# Machine-learning estimates (not calculations)

Calculations on Na8 P2 S1 (space group C2/m) with ML-HSE06, on the structure from r2SCAN+rVV10 yield an electronic contribution to the relative permittivity at the HSE06 level of 5.3.
Calculations on MoPO₄·H₂O (space group C2/c) with ML-HSE06 yield an optical permittivity ε_opt of 3.1.